- tungsten oxytetrabromide (I4, tetragonal), europium-on-tungsten substitution: ML-DFT-HSE06 (remark: further charges may be stable) acceptor ionization energy (-/0) 0.41 eV
- Gd3SbO3 (C2/m, monoclinic): ML-DFT-r2SCAN (remark: without LO-TO splitting) ω_max(Γ) 524 1/cm
- Sr3SiNi4Sn (C2/m): ML-DFT-r2SCAN plasma frequency ωp 3.09 eV
- BBO(01-12) surface (R-3m, rhombohedral): ML-r2SCAN+U E_surf 0.41 J m-2
- Ba2Ag3In (Cm, monoclinic), neutral barium vacancy, Ba-rich: ML-DFT-r2SCAN E_f 2.04 eV
- tritin tetroxide (P21/c, monoclinic), iron-on-tin substitution: an ML model of the study of a defect (r2SCAN+rVV10, against HSE06's band edges, with one trapped carrier's self-interaction removed) (remark: further charges may be stable) mid-gap defect formation energy in the most favourable chemical-potential limit 1.03 eV
- PdAu3Tl (Cmcm, orthorhombic): ML-DFT-r2SCAN shear modulus 20.9 GPa
- LiScCr2O8 (I-4m2), neutral O vacancy, O-rich: ML-DFT-r2SCAN E_f 2.65 eV
- Mn3Cu4Pd2Pt11 (Pbam, orthorhombic): ML-DFT-r2SCAN ΔHf -0.34 eV atom⁻¹
- Pb2SbBr (R-3m): ML-HSE06 with spin-orbit coupling predicted band gap 0.00 eV
- AgH20C16N11O10 (P-1, triclinic), at 300 K: ML-r2SCAN+rVV10 κL (isotopically pure) 1.12 W/mK
- ruthenium (P63/mmc, hexagonal), single sulfur impurity atom: ML-DFT-r2SCAN solution enthalpy referenced to the pure solute element 1.65 eV
- MgP8Se (P21/m): ML-DFT-r2SCAN high-frequency dielectric constant ε∞ (r2SCAN) 8.5
- pyroxene-type BiGaO3 (001) contacted by fcc Pt (110): ML-r2SCAN+rVV10 with HSE06 band edges (remark: this method failed a lab check) n-type Schottky barrier height 1.27 eV
- SiGe (100)/TaV2 interface: ML-r2SCAN with HSE06 band edges (remark: this method failed a lab check) n-type Schottky barrier height 0.61 eV
- Si9H10N4S2 (P21/m, monoclinic): ML-r2SCAN+rVV10 hole effective mass 1.92 m_0
- Cs3Bi2Cu3S6 (P63mc, hexagonal): ML-DFT-r2SCAN isotopically pure average lattice thermal conductivity at 300 K (r2SCAN, BTE) 0.57 W/mK
- NaTlCd2Te4(105) surface (I-42m, tetragonal), from the bulk band edges: ML-r2SCAN+rVV10 ionisation energy 5.40 eV
- ZnWN2 (P63/mmc), Re on W's site: ML-r2SCAN with HSE06 band edges (remark: further charges may be stable) ε(0/+) − Ev 0.94 eV
- Mg8SnGe7As12P4 (P1, triclinic), aluminum in an interstitial position, in the growth that favours it most: ML-r2SCAN+rVV10 with HSE06 band edges (remark: further charges may be stable) midgap formation energy 3.32 eV
- KCaTi2AlW3O16 (P312, trigonal): ML-r2SCAN+rVV10 predicted band gap 3.44 eV
- Zn6Tl3GaAl2S15(10-10) surface (P31m, trigonal): ML-r2SCAN+rVV10 E_surf 0.53 J m-2
- amorphous Si57Au17Al18Sc8 oxide: ML-DFT-r2SCAN (remark: a learned potential made the glass) static dielectric constant 6.14
- TlAgF2 (R-3m, rhombohedral), thallium antisite on the fluorine site, in the growth that favours it most: ML-r2SCAN with HSE06 band edges (remark: further charges may be stable) midgap formation energy 2.92 eV
- BaGe4As2 (R-3m), (10-14) surface: ML-DFT-r2SCAN E_vac − EF 3.82 eV
- Al2O3/AuRh interface: ML-DFT-r2SCAN (remark: a learned potential made the glass; this method failed a lab check) effective work function 5.02 eV
- Yb on Cd2SeTe(001): ML-DFT-r2SCAN interfacial energy γ -3.57 J m-2
- In0.625Al0.1875Ga0.1875As/Zn0.25Cd0.125Mg0.625Se heterojunction grown on ZnTe(001): ML-HSE06 + spin-orbit coupling (remark: this method failed a lab check) conduction band offset (Zn0.25Cd0.125Mg0.625Se relative to In0.625Al0.1875Ga0.1875As) 0.74 eV
- ThUMo2WS6O6 (P4, tetragonal): ML-r2SCAN+U static k value 18.4
- BiSc3S6 (C2/c): ML-DFT-HSE06 predicted band gap 2.33 eV
- Sr0.5Pb0.5Hf0.5Ge0.5O3/KxAg1−xNbO3 (x = 0.5) heterojunction grown on NaTa0.75Nb0.25O3(001): an ML model of a dielectric-dependent hybrid + spin-orbit coupling (remark: this method failed a lab check) valence band offset (Sr0.5Pb0.5Hf0.5Ge0.5O3 relative to K0.5Ag0.5NbO3) 0.39 eV
- Rb2BaCu2Ge3Se9 (P21, monoclinic), at 300 K: ML-r2SCAN+rVV10 κL (isotopically pure) 0.53 W/mK